Estimated by a model fitted to DFT

Compound; Method; Remark; Work of separation [J/m²]
rhombohedral yttrium iodide (0001) covered by rhombohedral antimony(0001); ML-predicted r2SCAN+rVV10; this method failed a lab check: work of separation; 0.2
cubic MgPd(100) covered by monoclinic Pt3Si(10-1); ML-predicted r2SCAN+rVV10; -; 3